ML estimates for known or invented materials

Compound & Symmetry & System & Method & Remark & Result \\
\hline
Sr6Au5Sb & Immm & - & ML-HSE06 hybrid DFT & - & estimated energy gap 0.00 eV \\
V$_3$SnS$_6$ & P6$_3$22 & - & ML-r2SCAN meta-GGA & - & shear elastic modulus 39.5 GPa \\
AlP$_{0.5}$As$_{0.5}$/In$_{0.5}$Al$_{0.5}$As$_{0.0625}$P$_{0.9375}$ heterojunction on a (001) In$_{0.125}$Ga$_{0.875}$As substrate & - & - & ML-HSE06 + spin-orbit coupling & this method failed a lab check & conduction band step from AlAs$_{0.5}$P$_{0.5}$ to In$_{0.5}$Al$_{0.5}$As$_{0.0625}$P$_{0.9375}$ 0.27 eV \\
Sc5O4N2 & Cmcm & neutral Sc vacancy, Sc-rich & ML-r2SCAN meta-GGA & - & E$_{form}$ 2.78 eV \\
AcLaTi2O7 & P21/m & - & ML-r2SCAN meta-GGA & - & shear elastic modulus 71 GPa \\
Sr$_4$P$_2$O & I4/mmm & - & ML-r2SCAN meta-GGA & - & high-frequency dielectric constant ε$_∞$ (r2SCAN) 6.33 \\
crystalline Hf$_3$Pd gate electrode on a-SiO$_2$ & - & - & ML-r2SCAN meta-GGA & a learned potential made the glass; this method failed a lab check & effective workfunction Φ$_{eff}$ 3.70 eV \\
stack with a mixed oxide of ytterbium (75%) and holmium (25%) between amorphous SiO$_2$ and amorphous HfO$_2$ & - & - & ML-r2SCAN meta-GGA & a learned potential made the glass; this method failed a lab check; the HfO2 is largely crystalline & V$_{th}$ shift -0.290 V \\
Ga3BAs4 & I-42m & Ga vacancy, in the growth that favours it most & ML-r2SCAN+rVV10 with HSE06 band edges & further charges may be stable & formation energy with the Fermi level at midgap 1.97 eV \\
HgS & P3$_2$21 & - & ML-r2SCAN+rVV10 & without LO-TO splitting & highest phonon wavenumber at q = 0 (without LO–TO splitting) 340 cm⁻¹ \\
Al$_2$O$_3$(100) [C2/m] on Si(100) [Fd-3m] & - & - & ML-r2SCAN+rVV10 with HSE06 band edges & - & valence band step from Si to Al$_2$O$_3$ -3.86 eV \\
K8PdWSe3F26 & Immm & - & ML-r2SCAN meta-GGA & - & estimated energy gap 1.94 eV \\